compound & space group & theory & valence-band spin-splitting coefficient α [eV Å] \\
\hline
As₂O₅ & No. 52 & ML-r2SCAN with spin–orbit coupling & 0.0000 \\
Li₁₇H₁₃BrINO & No. 2 & ML-r2SCAN with spin–orbit coupling & 0.0000 \\